Surrogate-model predictions

When PdCu3(110) covered by ruthenium(0001) is calculated with estimated r2SCAN+rVV10, the interface separation energy is 3.71 J m-2.
We ran estimated r2SCAN+rVV10 on Pm-3m FeRh(110) on Fm-3m LaSe(100) and found that its interface separation energy is 2.1 J m-2.
When Pbcn W2C(111) on Fm-3m PaN(100) is calculated with estimated r2SCAN+rVV10, the interface separation energy is 3.51 J m-2.
We ran estimated r2SCAN+rVV10 on aluminum antimonide (110) covered by Ba3In2O6(001) and found that its interface separation energy is 1.01 J m-2.